BeZnSn2As4 (I-42m) by ML-r2SCAN → largest longitudinal e 0.06 C/m²
Sn<sub>2</sub>Zn<sub>8</sub>V<sub>3</sub>Mn<sub>2</sub>O<sub>18</sub> (#25) by ML-r2SCAN+U and PBEsol+U → largest longitudinal e 0.39 C/m²